Crystal; Space group; System; Method; Remark; Result
CuAl3As2Se2; P-4m2; F on Se's site, in the growth that favours it most; ML-r2SCAN with HSE06 band edges; further charges may be stable; formation energy with Fermi level in mid gap 2.42 eV
amorphous Si56Zr37Nb7 oxide; -; -; ML-r²SCAN; a learned potential made the glass; static dielectric constant 8.9
Ta6Mn5Ga; Immm; -; ML-r²SCAN; -; plasma frequency 3.13 eV
(11-1)-oriented Ba3SrTi2Sn2N8 surface; P1; -; ML-RPBE; -; adsorption energy of OH by RPBE -0.73 eV
Pt(100)/PbTe(111) Schottky contact; -; -; ML-r2SCAN+rVV10 with HSE06 band edges; this method failed a lab check; electron barrier -0.23 eV
La12MgCu2Rh3; P1; -; ML-r²SCAN; -; plasma frequency 1.51 eV
MgHg2CdTe4; I-42m; N(Te), under the most favorable growth conditions for the defect; ML-r2SCAN+rVV10 with HSE06 band edges; further charges may be stable; formation energy with Fermi level in mid gap 3.49 eV
strontium gallium tantalate (Sr2GaTaO6); Fm-3m; (110) surface; ML-r²SCAN; -; surface energy 1.45 J/m2
K2ZnZrSe3Te; Pm; -; ML-r²SCAN; -; electronic permittivity by r2SCAN 6.76
P3OF11; P1; -; ML-r2SCAN+U+rVV10; -; mean electron mass 1.16 m_e
(001)-oriented CaW2ZrC4 surface; P2_1/m; -; ML-r²SCAN; -; surface energy 1.24 J/m2
hafnium(IV) oxide (HfO2); P4_2/mnm; (100) surface; ML-r²SCAN; -; ionization energy 7.83 eV
Al-Sc-Si-Ti-O glass (cation ratio Al:Sc:Si:Ti = 40:37:21:2); -; -; an ML model of a learned potential; -; density 3.08 g/cm³
Zr2Si/Ga2AsP(001) Schottky contact; -; -; ML-r2SCAN with HSE06 band edges; this method failed a lab check; electron barrier 0.93 eV
RbNdW2O8; C2/c; -; ML-HSE; -; electronic permittivity 3.80
(10-12)-oriented ScMgSn surface; P6_3/mmc; -; ML-r²SCAN; -; work function 3.91 eV
Mg4Zn6Ir5Se20; P6_3mc; -; ML-GGA-PBEsol; -; shear modulus 28.8 GPa
Hf3In2Sn; Pbcm; (100) surface; ML-r²SCAN; -; adsorption energy of CH3 by r2SCAN -0.07 eV
In0.1875Ga0.8125As0.6875Sb0.3125/GaP0.4375Sb0.5625 on GaSb(110); -; -; ML-HSE06+SOC; this method failed a lab check; hole barrier from the first layer into the second -0.03 eV
Ge2Te3W6SeS12; R3; -; ML-r2SCAN+rVV10; -; mean lattice thermal conductivity with one isotope of each element at 300 K by the Boltzmann equation in r2SCAN 30.4 W/(m K)
Ca3AlPd8Au4; Pm; -; ML-r²SCAN; -; bulk modulus 112 GPa
Cu(110)/FeSe2(001) interface; -; -; ML-r2SCAN+rVV10; this method failed a lab check; work of separation 1.94 J/m²
Ba3OsO; C2/c; -; ML-HSE; -; predicted band gap 0.16 eV
LaIn2; P63/mmc; (30-31) surface; an ML model of the study of adsorption in HSE06 (starting from r2SCAN's structures); -; adsorption energy of H by HSE06 -0.49 eV